Estimated by a model fitted to DFT

formula & functional & work of interfacial separation [J/m2] \\
\hline
hexagonal Hf(10-10) with a tetragonal Ta2Si(101) overlayer & ML-r2SCAN+rVV10 & 4.05 \\